Surrogate-model predictions for materials that may not exist (not simulated directly):

Calculations on Fm-3m MgO(100) on C2/m BaBiO3(10-1) with ML-r²SCAN+rVV10 with HSE06 band edges yield a conduction-band offset (film minus the substrate) of 4.87 eV.